Surrogate-model predictions for possibly hypothetical materials (not first-principles results):

[ML-r2SCAN with HSE06 band edges] Sn3Li14Rb2Te14 [Immm], lithium vacancy (remark: further charges may be stable): (0/−1) thermodynamic transition level above the valence band edge = 0.39 eV
[ML-HSE06 + spin-orbit coupling] interface of InxGa1−xAs (x = 0.875) with AlxGa1−xSb (x = 0.6875), coherently strained to (001)-oriented GaAs0.125Sb0.875 (remark: this method failed a lab check): CBM of Al0.6875Ga0.3125Sb relative to In0.875Ga0.125As = 1.32 eV
[ML-r2SCAN+rVV10 with HSE06 band edges] Pd(001) on top of ZnF2(100): Ec − EF at the interface = 1.88 eV
[ML-r2SCAN+rVV10] GeS(100) covered by ScSb(100) (remark: this method failed a lab check): ideal work of separation = 0.47 J m⁻²